Neural-network predictions

## PtNiHf2 in P21/m, no. 11
ML-PBEsol results
shear modulus: 52 GPa

## SrYSi4N7 in P63mc
ML-r2SCAN+rVV10 results
shear modulus: 118 GPa